Neural-network predictions (not calculations):

[ML-r2SCAN meta-GGA] Ba2Ni15In2 (R3): imaginary part of the interband dielectric function at 1 eV = 43.1
[ML-r2SCAN meta-GGA] Sr3In2Ge2 (P3m1, no. 156): imaginary part of the interband dielectric function at 1 eV = 11.0
[ML-r2SCAN meta-GGA] DyPd2P2 (I4/mmm, no. 139): imaginary part of the interband dielectric function at 1 eV = 24.7
[ML-r2SCAN meta-GGA] Mn3FeC (Pm-3m, no. 221): imaginary part of the interband dielectric function at 1 eV = 31.1
[ML-r2SCAN+rVV10] Sn3ZnTe2 (Pmn2_1, no. 31): imaginary part of the interband dielectric function at 1 eV = 20.3
[ML-r2SCAN meta-GGA] TiMn5Co6 (Immm, no. 71): imaginary part of the interband dielectric function at 1 eV = 28.8
[ML-r2SCAN meta-GGA] CaCu2Zn9 (R-3m): imaginary part of the interband dielectric function at 1 eV = 47.7
[ML-r2SCAN meta-GGA] O2MoGa (P4_2/mmc, no. 131): imaginary part of the interband dielectric function at 1 eV = 7.9
[ML-r2SCAN meta-GGA] Ca3Mg4Sn2Ge2 (P-3m1): imaginary part of the interband dielectric function at 1 eV = 5.36
[ML-r2SCAN meta-GGA] NiPdGe (P-62m, no. 189): imaginary part of the interband dielectric function at 1 eV = 33.4
[ML-r2SCAN meta-GGA] Mg2CoNi3Ag5 (P-6m2, no. 187): imaginary part of the interband dielectric function at 1 eV = 32.3
[ML-r2SCAN+rVV10] Cs3Ag2PdCl9 (P-3m1): imaginary part of the interband dielectric function at 1 eV = 11.7